Q: What does ML-r²SCAN give for Sc₄GeTe₃ (Pbca)?
A: The estimated electronic band gap is 0.0 eV.